ML estimates (not first-principles results)

We ran ML-GW (G0W0 from HSE06) on Ge₂Se₃ in P2₁/c, #14 and found that its predicted band gap is 2.5 eV.
When Pb₂O₃ in C2/m, #12 is calculated with ML-HSE, the high-frequency dielectric constant is 5.9.
When VCrInC in P3̄m1, #164 is calculated with ML-GGA-PBEsol, the ΔEf is -0.2 eV/atom.
When substitutional Te on the Sb site in AgNiSbS₃ in P2₁2₁2₁, #19 (growth conditions giving the lowest defect formation energy) is calculated with ML-r2SCAN with HSE06 band edges (remark: further charges may be stable), the ΔHf (EF = E_VBM + Eg/2) is 1.2 eV.
When a Sb vacancy in Rb₃ScSb₂ in Ibam, #72 (growth conditions giving the lowest defect formation energy) is calculated with ML-r2SCAN with HSE06 band edges (remark: further charges may be stable), the ΔHf (EF = E_VBM + Eg/2) is 1.1 eV.
When CaSb₅Se₆ in C2/m, #12 is calculated with ML-r²SCAN, the predicted band gap is 0.0 eV.
We ran ML-r²SCAN on a (0001)-oriented NiSn surface in P6₃/mmc, #194 and found that its E_vac − EF is 4.4 eV.
We ran ML-r2SCAN+rVV10 on Ta(110) [Im3̄m] on a Bi₂Te₂S(0001) [R3̄m] substrate (remark: this method failed a lab check) and found that its ideal work of separation is 2.1 J/m2.
We ran ML-r2SCAN with HSE06 band edges on substitutional K on the Ba site in Ba₃Cd₃Si₂Ge₄O₁₈ in R3̄m, #166 (growth conditions giving the lowest defect formation energy) (remark: further charges may be stable) and found that its ΔHf (EF = E_VBM + Eg/2) is 0.5 eV.
When BaGeF₆(011̄2) [R3̄m] with a Ba₂ZrO₄(001) [I4/mmm] overlayer is calculated with ML-r2SCAN+rVV10 with HSE06 band edges, the hole barrier from Ba₂ZrO₄ into BaGeF₆ is 4.7 eV.
When PdAuZnAl in F-43m is calculated with ML-r²SCAN, the ΔEf is -0.5 eV/atom.
When amorphous ZrO₂ covered by largely disordered AuZr is calculated with ML-r²SCAN (remark: a learned potential made the glass), the ideal work of separation with unrelaxed surfaces is 3.9 J/m2.
We ran ML-r²SCAN on Sr₃Al₂FeF₁₅ in P4₃22, #95 and found that its compression modulus is 70 GPa.
When Pb₀.₅Ba₀.₅TiO₃/SrTiO₃ on a (001) NdScO₃ substrate is calculated with an ML model of a dielectric-dependent hybrid with spin–orbit coupling (remark: this method failed a lab check), the hole barrier from Ba₀.₅Pb₀.₅TiO₃ into SrTiO₃ is 0.5 eV.
We ran ML-r²SCAN on LiAlSi2N4 in Pc and found that its εs is 8.
We ran ML-r²SCAN on a dilute Si solute in Fe in Fm-3m and found that its enthalpy of solution from the pure element is -1.0 eV.